None of the values below was calculated or measured; each is a machine-learned estimate of what the named method would yield. Some random noise has been added.

We consider interstitial Ti placed at the Er₃Si₅-on-Si(110) interface (remark: an idealized interface), for which the estimated DFT-r2SCAN interfacial segregation energy is about -1.92 eV.
Result for a single Cu interstitial at the interface between Tm (hcp) and SiGe(100) (remark: an idealized interface), estimated DFT-r2SCAN level, segregation energy (negative when the best interface site is more stable than a site inside the semiconductor): about -1.51 eV.
For the F–Y complex (F_Si–Y_Ge) in zinc blende Si₀.₅Ge₀.₅ (long-range-ordered alloy), the E_bind (energy cost of separating the pair) for neutral pair from neutral constituents at the estimated DFT-HSE06 level of theory is 3.9 eV.
The estimated DFT-r2SCAN result for the segregation energy per atom (most stable interface position minus a position inside the semiconductor) of the La₂O₃/Si(100) interface with an extra Na atom between lattice sites (remark: an idealized interface; a learned potential made the glass) is about -2.52 eV.
Note that the estimated DFT-HSE06 association energy (neutral pair from neutral constituents, energy cost of separating the pair) for Ca at a substitutional site adjacent to Al at a substitutional site in elemental silicon-I is 0.65 eV.
